Estimates for ideal, clean interfaces

film of orthorhombic SrCaSi(001) on trigonal ZrS<sub>2</sub>(0001) / ML-r2SCAN+rVV10 / work of separation 1.18 J/m²
R-3 ScCl3(0001) on P-3m1 HfS2(0001) / ML-r2SCAN+rVV10 / work of separation 0.23 J/m²
Na(110) on top of TiSi<sub>2</sub>(001) (C49 structure) / ML-r2SCAN+rVV10 (remark: this method has passed no lab check, and failed one on pairs that react) / work of separation 1.03 J/m²
Pnma NiSi(001) on P-3m1 TiSe2(0001) / ML-r2SCAN+rVV10 / work of separation 0.89 J/m²